Every entry in this file is a machine-learned estimate of what the listed functional would return, not a calculated or measured result. Some random noise has been added.

Estimated bulk-to-interface segregation energy for one Be atom in place of a host Si atom at the interface of Pt2Sn3 on Si(110) (remark: an idealized interface) (surrogate r2SCAN): about -1.8 eV.
With the surrogate r2SCAN functional, the minimum segregation energy (interface minus semiconductor interior, at the most favourable site) for P occupying one Ge site at the interface of Ge(111) with an overlayer of Pt (remark: an idealized interface) works out to about -1.1 eV.
The short answer is that the surrogate HSE06 neutral binding energy (referenced to the two isolated neutral defects, positive if pairing is favoured) for an adsorbed Li atom and Ge on the W sublattice on neighbouring sites in monolayer WS2 is 2.28 eV.
For the relaxed interfacial work of separation of an interface holding 9.3e14 O atoms per square centimetre between CoAl(110) and MoB2(01-12) (rhombohedral MoB2 structure) (remark: not checked against measurements), surrogate r2SCAN yields 1.3 J/m².
With surrogate HSE06, the binding energy (separated minus paired, all defects neutral) for the F-on-O substitution and a single Sr atom replacing Ge on neighbouring sites in GeO2 (P3121) is 5.6 eV.
Q: What is the surrogate HSE06 neutral-interstitial binding energy for a dopant-vacancy complex of composition Mg4V in Si with a single Cl interstitial attached? A: about 6.0 eV.
The surrogate HSE06 prediction for the pair binding energy (energy of the isolated neutral defects minus that of the neutral pair) of the Si_O substitutional defect in the first coordination shell of one H atom in place of a host O atom in ZrO2 (P21/c) is about -0.6 eV.
Checked the surrogate HSE06 binding energy (cost of moving the two defects far apart, all species neutral) for the nearest-neighbour configuration of a single Fe interstitial and As occupying one Ge site in germanium and got 0.61 eV.
System: a complex of the Zn_N substitutional defect and a single C atom replacing N at nearest-neighbour separation in orthorhombic Si2N2O; functional: surrogate HSE06; neutral-pair binding energy (positive when the pair is more stable than its separate neutral parts): 1.52 eV.
At the surrogate r2SCAN+rVV10 level, the relaxed interfacial work of separation for the Ru(0001)/B-ended ScB2(11-21) (aluminium diboride structure) interface after the addition of 4.8 atoms/nm² of Cl (remark: this method has passed no lab check, and failed one on pairs that react) is 1.06 J/m².
The surrogate r2SCAN data give the segregation energy (energy change on moving the dopant from inside the semiconductor to its most stable interface site) for the PtGe/Si(001) interface with an extra O atom between lattice sites (remark: an idealized interface) as 0.13 eV.
System: the nearest-neighbour configuration of a substitutional Sb atom and interstitial H in Ge (Fd-3m); functional: surrogate HSE06; association energy (energy released on pairing, with all species neutral): -0.02 eV.
For a system consisting of one Ag atom in an interstitial position paired with an extra N atom between lattice sites at nearest-neighbour distance in SiGe, ordered as zinc blende (the real alloy is random), the surrogate HSE06 pair binding energy (neutral charge states, negative if unbound) is 1.18 eV.
The defect-pair binding energy that surrogate HSE06 assigns to a pair of adjacent defects in SiGe, ordered as zinc blende (the real alloy is random) comprising H at a site normally held by Ge and substitutional O on the Si site (remark: all defects neutral) is 2.5 eV.
Density functional theory with surrogate r2SCAN puts the dopant segregation energy for Zr2Rh on Ge(111) with substitutional Si on the Ge site at the interface (remark: an idealized interface) at 0.1 eV.
For a film of Mo(110) on Mo-ended Mo2B(001) (CuAl2 structure) with Mn at 13.1 atoms per nm² at the interface (remark: this method has passed no lab check, and failed one on pairs that react), we find the surrogate r2SCAN+rVV10 separation energy per unit area (after relaxation, impurity kept on the side that minimizes the energy) to be about 6.3 J/m².
